Estimated by a model fitted to DFT

formula	theory	separation work [J/m^2]
P63/mmc Dy(0001) on Pm-3m YbHg(111)	estimated r2SCAN+rVV10	1.92
P4/mbm Nb3B2(100) on Fm-3m TaC(100)	estimated r2SCAN+rVV10	4.07